ML estimates for real and hypothetical materials

ML-r²SCAN+rVV10 predicts that GaRuSr2 (space group R3m) has an elastic shear modulus of 9.5 GPa.

ML-r²SCAN gives Pd2MgCa2 (space group Immm) (remark: without LO-TO splitting) a highest optical phonon frequency at Γ of 269 cm-1.

ML-r²SCAN+U gives Ti4BaO8 (space group C2/m) an electron effective mass m* of 2.71 m_0.

ML-HSE gives Hg2MgSe3(100) surface (space group Imm2) (from the bulk band edges) an ionization energy of 6.11 eV.

ML-r²SCAN predicts that BiPdAsO6 (space group P-31c) (at 300 K) has a phonon thermal conductivity of the isotopically pure crystal of 7.9 W m⁻¹ K⁻¹.

ML-r²SCAN gives Ru2As(103) surface (space group I4/mcm) a vacuum work function of 4.66 eV.

ML-r²SCAN gives Ba3LaRu2O9 (space group P63/mmc) a hole eff. mass of 7.5 m_0.

ML-r²SCAN predicts that MgScZrN3 (space group C2/m) has an incompressibility of 199 GPa.

ML-r²SCAN gives In2Ca5Ba3O11(100) surface (space group F-43m) (from the bulk band edges) an ionization energy of 3.93 eV.

ML-r²SCAN+rVV10 predicts that Ru2Cu32Ga16In7Mg7 (space group P4mm) has an elastic shear modulus of 45.3 GPa.

ML-r²SCAN+rVV10 gives the Pt5Se4(001) [P21/c]/GaAs(100) [F-43m] interface, fit 2 (remark: this method failed a lab check) an ideal work of separation (W_sep) of 1.20 J/m².

ML-RPBE predicts that Fe9SbAs2(100) surface (space group Fm-3m) has a DFT-RPBE CO adsorption energy of -1.35 eV.

ML-HSE gives InTl3N4 (space group Imm2) a predicted band gap of 0.00 eV.

ML-r²SCAN+rVV10 predicts that Al(111) on top of TiSi(110) (FeB structure) (remark: this method failed a lab check) has a separation work of 2.17 J/m².

ML-r²SCAN+rVV10 gives Cu3Au(111) on top of CaTiO3(001) (orthorhombic perovskite structure) (remark: this method failed a lab check) a separation work of 0.88 J/m².

ML-r²SCAN gives Sc15Bi16LaO48(0001) surface (space group R3) a surface energy σ of 0.86 J/m².

ML-r²SCAN gives rock salt beryllium sulphide(100) surface (from the bulk band edges) an ionization energy of 5.72 eV.

ML-r²SCAN predicts that C19H18N2O (space group Cc) (at T = 300 K) has a phonon thermal conductivity of the isotopically pure crystal of 1.38 W m⁻¹ K⁻¹.

ML-DD-RSH-CAM predicts that a substitutional silicon impurity at the tellurium site in In4MgP4Te (space group P1) (remark: further charges may be stable) has a transition level ε(0/+) measured from the VBM of 0.32 eV.

ML-HSE gives N on O's site in Li8PbO6 (space group R-3) (remark: further charges may be stable) a transition level ε(0/+) measured from the VBM of 1.33 eV.

ML-r²SCAN+U predicts that Ni5Se4O12Br2 (space group P-1) has an elastic shear modulus of 29.9 GPa.

ML-HSE predicts that CoHfB2O6(0001) surface (space group R-3) (from the bulk band edges) has an ionization energy of 6.72 eV.

ML-r²SCAN+rVV10 with HSE06 band edges gives a Nb2Se3(10-1) [P21/m]/ScN(100) [Fm-3m] stack (remark: this method failed a lab check) a φ_Bn of 0.59 eV.

ML-r²SCAN gives the (021) surface of CaNi9 (space group Cmcm) an adsorption energy E_ads of O at the r2SCAN level of -1.13 eV.